Surrogate-model predictions

formula; case; functional; remark; result
rhombohedral perovskite LaAlO3; Y on La's site next to interstitial F; surrogate HSE06; shallow levels aren't counted; 0/-1 level relative to the VBM 0.96 eV
monoclinic HfO2; interstitial Li atom and an interstitial N atom side by side; estimated HSE06; shallow levels aren't counted; (+4/+3) level measured from the valence band maximum 0.96 eV